Machine-learning estimates, not calculations

Al2O3 in C2/m, As_int, q = +1, θ-phase
functional: ML-r2SCAN
migration barrier: 0.43 eV

monoclinic ZrO2, interstitial Na beside a F atom occupying an O site
functional: estimated HSE06
equilibrium binding energy at the conduction band's bottom: 0.35 eV

Si, diffusing Ta interstitials carrying total charge +2, diamond-cubic
functional: estimated r2SCAN
migration barrier: 2.39 eV

bixbyite In2O3, nearest-neighbour configuration of Si at a site normally held by In and substitutional Se on the O site
functional: estimated HSE06
remark: shallow levels aren't counted
ε(+3/+1) referenced to the valence band edge: 1.22 eV

hexagonal La2O3, +1 state of the Cl_O-V_O pair
functional: ML-r2SCAN
migration enthalpy: 2.56 eV

rutile TiO2 in P42/mnm, As atom occupying an O site paired with a N interstitial
functional: ML-HSE06
remark: shallow levels aren't counted
ε(+4/+2) − E_V: 1.8 eV

HfZrO4 in Pc, Te occupying one O site next to the Y-on-Hf substitution, an ordered alloy
functional: ML-estimated HSE06
remark: shallow levels aren't counted
energy of the +3/+1 transition below the conduction band bottom: 4.1 eV

4H-SiC, S at a site normally held by Si directly beside a single Co interstitial
functional: estimated HSE06
binding energy (positive if they attract) (S_Si(+2) + Co_i(+1) → S_Si–Co_i(+3)): -1.07 eV

zinc-blende GaAs, Ti occupying one Ga site as a nearest neighbour of O occupying one As site
functional: ML-estimated HSE06
neutral-state association energy: 0.94 eV

o-HfO2 in Pca21, nearest-neighbor pair of substitutional Si on the Hf sublattice and substitutional Na on the Hf sublattice
functional: ML-HSE06
binding energy with the Fermi level at mid-gap: 0.86 eV

h-BN, nearest-neighbor pair of a K atom at an interstitial site and C on the B site
functional: ML-HSE06
remark: shallow levels aren't counted
transition level below conduction band (+1/0): 2 eV

Ge-I, Al on the Ge sublattice and the Te_Ge substitutional defect on neighbouring sites
functional: ML-estimated HSE06
energy released by the reaction Al_Ge(-1) + Te_Ge(+2) → Al_Ge–Te_Ge(+1): 0.84 eV

orthorhombic Si2N2O, interstitially diffusing Pt with charge +2
functional: ML-estimated HSE06
migration enthalpy: 0.89 eV

rock-salt MgO, Ti(Mg) diffusing via V(Mg), q = -2
functional: ML-r2SCAN
migration barrier: 2.5 eV

zinc-blende BAs, Ta interstitial in the +4 charge state
functional: surrogate r2SCAN
migration barrier: 2.66 eV

α-quartz SiO2, complex of the Fe-on-Si substitution and the Fe_Si substitutional defect at nearest-neighbour separation
functional: ML-estimated HSE06
neutral-state association energy: 0.74 eV

SiGe, ordered as zinc blende (the real alloy is random), complex of Bi at a Ge site and a vacancy on the Ge site
functional: ML-HSE06
energy lowering upon pairing, Bi_Ge(+1) + v_Ge(-1) → Bi_Ge–v_Ge(0): 0.81 eV

diamond, Mn substituting for C next to a Sc_C substitution
functional: surrogate HSE06
remark: shallow levels aren't counted
thermodynamic charge transition level (+1/0) from the valence band: 2.57 eV

β-Ga2O3, molybdenum on the gallium site next to tungsten on the gallium site
functional: surrogate HSE06
binding energy of the pair in charge state 0: 0.16 eV

2H-WS2, 1NN complex of La at a site normally held by W with C at a site normally held by S
functional: estimated HSE06
binding energy of the complex formed via C_S(-1) + La_W(-1) → C_S–La_W(-2): 0.19 eV

w-AlN, Cl at a N site next to a P atom occupying an Al site
functional: ML-estimated HSE06
stabilization energy of the pair in Cl_N(+2) + P_Al(+2) → Cl_N–P_Al(+4): -1.97 eV

ZB InP, nearest-neighbor pair of a Mn atom at an interstitial site and Se in place of one P atom
functional: ML-estimated HSE06
remark: shallow levels aren't counted
ε(+2/+1) − E_V: 0.65 eV

wurtzite ZnO, 1NN complex of an interstitial Zn atom with the O vacancy
functional: estimated HSE06
equilibrium binding energy at the conduction band's bottom: 0.85 eV

Mo in Im-3m, K migration by the vacancy mechanism, bcc, on Mo's site, paired with a vacancy of Mo
functional: ML-r2SCAN
diffusion barrier: 1.84 eV

cubic Sc2O3 in Ia-3, nearest-neighbor pair of Nb substituting for Sc and F on the O site
functional: ML-estimated HSE06
energy lowering upon pairing, F_O(-1) + Nb_Sc(0) → F_O–Nb_Sc(-1): 0.69 eV

rutile GeO2 in P42/mnm, Mg replacing a Ge atom paired with a F atom at an interstitial site
functional: surrogate HSE06
remark: shallow levels aren't counted
energy of the -2/-3 transition above the valence band top: 2.25 eV

wurtzite GaN, Hf on Ga's site next to interstitial Be
functional: surrogate HSE06
remark: shallow levels aren't counted
+3/+1 thermodynamic level (from VBM): 2.84 eV

HfSiO4, P on interstitial sites, q = +1, zircon-type
functional: ML-estimated HSE06
rate-limiting migration barrier: 1.22 eV

YOF in R-3m, Fe on the Y site paired with a Y vacancy with charge +2, rhombohedral
functional: ML-predicted r2SCAN
activation energy for migration: 3.55 eV

zircon, ZrSiO4, In substituting for Zr beside a F atom occupying an O site
functional: ML-estimated HSE06
binding energy (Fermi level at mid-gap): 0.65 eV